# ML estimates for possibly hypothetical materials

Sn₀.₁₂₅Ge₀.₈₇₅/Al₀.₃₇₅In₀.₆₂₅As heterojunction, strained to Ge (110) / ML-HSE06 + spin-orbit coupling (remark: this method failed a lab check) / electron barrier from the first layer into the second: 0.09 eV
MgSe/In₀.₇₅Ga₀.₂₅As₀.₆₂₅P₀.₃₇₅ heterojunction, strained to AlAs₀.₅Sb₀.₅ (110) / ML-HSE06 + spin-orbit coupling (remark: this method failed a lab check) / electron barrier from the first layer into the second: -1.01 eV
Ga₀.₁₂₅In₀.₈₇₅As/InP heterojunction, strained to GaSb (001) / ML-HSE06 + spin-orbit coupling (remark: this method failed a lab check) / electron barrier from the first layer into the second: 0.48 eV
In₀.₅Al₀.₀₆₂₅Ga₀.₄₃₇₅As/GaAs heterojunction, strained to GaAs (001) / ML-HSE06 + spin-orbit coupling (remark: this method failed a lab check) / electron barrier from the first layer into the second: 0.30 eV
In0.0625Al0.9375As0.5625P0.4375/In0.375Ga0.625P on GaAs(001) / ML-HSE06 + spin-orbit coupling (remark: this method failed a lab check) / electron barrier from the first layer into the second: 0.24 eV
ZnTe/MgTe₀.₆₈₇₅Se₀.₃₁₂₅ heterojunction, strained to Zn₀.₅₇₅Cd₀.₄₂₅Se (110) / ML-HSE06 + spin-orbit coupling (remark: this method failed a lab check) / electron barrier from the first layer into the second: -0.26 eV
In₀.₄₃₇₅Ga₀.₅₆₂₅As₀.₅P₀.₅/Ga₀.₅In₀.₅P heterojunction, strained to GaAs (110) / ML-HSE06 + spin-orbit coupling (remark: this method failed a lab check) / electron barrier from the first layer into the second: 0.20 eV
InAs/Hg₀.₃₁₂₅Mg₀.₆₈₇₅S₀.₈₇₅Te₀.₁₂₅ heterojunction, strained to Zn₀.₁₂₅Cd₀.₈₇₅S (001) / ML-HSE06 + spin-orbit coupling (remark: this method failed a lab check) / electron barrier from the first layer into the second: 0.46 eV